Estimates for ideal, clean interfaces

estimated r2SCAN+rVV10 gives Pm-3m CuAu3(111) on P3121 GaAsO4(0001) (remark: this method failed a lab check: work of separation) an ideal work of separation (W_sep) of 1.19 J/m2.
estimated r2SCAN+rVV10 predicts that Im-3m Ta(110) deposited on P6_3/mmc Ru(10-11) has an ideal work of separation (W_sep) of 6.11 J/m2.
estimated r2SCAN+rVV10 gives the Pb-ended PbTiO3(100)/Au(111) interface (remark: this method failed a lab check: a work of adhesion's change between two substrates) a separation work of 0.73 J/m2.
estimated r2SCAN+rVV10 predicts that Cmcm YGe3(001) deposited on P6/mmm BaAg5(10-10) has an ideal work of separation (W_sep) of 1.56 J/m2.
estimated r2SCAN+rVV10 predicts that Pmmn TaNi3(010) on Pnma MgB4(101) (remark: this method failed a lab check: work of separation) has an ideal work of separation (W_sep) of 4.08 J/m2.
estimated r2SCAN+rVV10 gives R-3m RbTbSe2(10-14) deposited on P-3m1 SrMg2Sb2(0001) an ideal work of separation (W_sep) of 0.65 J/m2.
estimated r2SCAN+rVV10 gives Fm-3m Fe3Al(111) deposited on Pm-3m VTc(111) an ideal work of separation (W_sep) of 6.3 J/m2.
estimated r2SCAN+rVV10 predicts that P2_1/m TaSe3(10-1) deposited on R-3m Bi2Se3(0001) (remark: this method failed a lab check: work of separation) has an ideal work of separation (W_sep) of 0.21 J/m2.
estimated r2SCAN+rVV10 gives P2_13 CoSi(100) deposited on P6_3mc GaN(10-10) (remark: this method failed a lab check: work of separation) an ideal work of separation (W_sep) of 2.07 J/m2.
estimated r2SCAN+rVV10 predicts that P4/mbm Hf3Ge2(100) deposited on Fm-3m HfC(100) has an ideal work of separation (W_sep) of 2.72 J/m2.
estimated r2SCAN+rVV10 predicts that Pm-3m ZrIr3(111) deposited on I4/mmm NbGa3(101) has an ideal work of separation (W_sep) of 4.18 J/m2.
estimated r2SCAN+rVV10 gives C2/m Pt3Si(11-1) deposited on Pnma AlO2H(100) (remark: this method failed a lab check: work of separation) an ideal work of separation (W_sep) of 0.47 J/m2.
estimated r2SCAN+rVV10 gives Fm-3m CoSi2(111) on Pnnm CuSe2(010) an ideal work of separation (W_sep) of 1.22 J/m2.
estimated r2SCAN+rVV10 gives R-3m AgScO2(01-12) on F-43m AlSb(110) an ideal work of separation (W_sep) of 0.64 J/m2.
estimated r2SCAN+rVV10 gives the La2O3(0001)/AgMg(110) interface (remark: this method failed a lab check: a work of adhesion's change between two substrates) a separation work of 1.01 J/m2.
estimated r2SCAN+rVV10 gives Pnma Nb2C(201) deposited on P-3m1 MgBe2N2(0001) (remark: this method failed a lab check: work of separation) an ideal work of separation (W_sep) of 2 J/m2.
estimated r2SCAN+rVV10 gives Fm-3m NiSi2(111) on Pnma Ca2GeO4(100) (remark: this method failed a lab check: work of separation) an ideal work of separation (W_sep) of 0.74 J/m2.
estimated r2SCAN+rVV10 predicts that Fm-3m La(111) deposited on Pm-3m FeCo(110) has an ideal work of separation (W_sep) of 3.36 J/m2.
estimated r2SCAN+rVV10 predicts that Ibam Ti6Ge5(110) deposited on P6_3/mmc Re(10-11) has an ideal work of separation (W_sep) of 5.03 J/m2.
estimated r2SCAN+rVV10 gives P-3m1 Ni2In3(01-11) on Pm-3m Sc3InN(100) an ideal work of separation (W_sep) of 2.71 J/m2.
estimated r2SCAN+rVV10 gives P6_3/mmc Hf(0001) deposited on Pnma LaInO3(110) (remark: this method failed a lab check: work of separation) an ideal work of separation (W_sep) of 3.64 J/m2.
estimated r2SCAN+rVV10 gives P4/mmm CuAu(110) deposited on Fm-3m Mg2Sn(111) (remark: this method failed a lab check: work of separation) an ideal work of separation (W_sep) of 1.66 J/m2.
estimated r2SCAN+rVV10 predicts that P4/mmm PdHg(101) deposited on P6_3/mmc V2AlC(0001) has an ideal work of separation (W_sep) of 3.92 J/m2.
estimated r2SCAN+rVV10 predicts that Cmc2_1 MoP2(021) deposited on Fm-3m Ag(110) has an ideal work of separation (W_sep) of 1.79 J/m2.
estimated r2SCAN+rVV10 predicts that P6/mmm ScB2(0001) on Fm-3m MgS(100) (remark: this method failed a lab check: work of separation) has an ideal work of separation (W_sep) of 1.49 J/m2.
estimated r2SCAN+rVV10 predicts that I4/mcm Co2B(101) on I41md NbP(103) has an ideal work of separation (W_sep) of 3.35 J/m2.
estimated r2SCAN+rVV10 predicts that P6_3/mmc Ru(10-10) deposited on Pm-3m ErMg(100) has an ideal work of separation (W_sep) of 4.06 J/m2.
estimated r2SCAN+rVV10 gives P63/mmc Tc(10-10) on P-6m2 MoC(10-10) an ideal work of separation (W_sep) of 5.31 J/m2.
estimated r2SCAN+rVV10 predicts that Pm-3m BaMoO3(100) deposited on Fm-3m YN(100) (remark: this method failed a lab check: work of separation) has an ideal work of separation (W_sep) of 1.83 J/m2.
estimated r2SCAN+rVV10 predicts that Pm-3m Pd3Sn(111) on P63mc BeO(0001)A (remark: this method failed a lab check: work of separation) has an ideal work of separation (W_sep) of 0.82 J/m2.
estimated r2SCAN+rVV10 gives R-3m RbDyO2(10-14) deposited on R-3m RbSmO2(10-14) an ideal work of separation (W_sep) of 1.46 J/m2.
estimated r2SCAN+rVV10 predicts that Fd-3m Si(111) deposited on Pnma YF3(101) has an ideal work of separation (W_sep) of 0.87 J/m2.